Machine-learning estimates, not calculations

We ran surrogate r2SCAN+rVV10 on a Fm-3m La (111)/Pm-3m TbMg (110) stack and found that its ideal work of separation (W_sep) is 1.5 J/m2.
When a Pm-3m MgAu (111)/Fd-3m LaNi2 (111) stack is calculated with surrogate r2SCAN+rVV10, the ideal work of separation (W_sep) is 2.25 J/m2.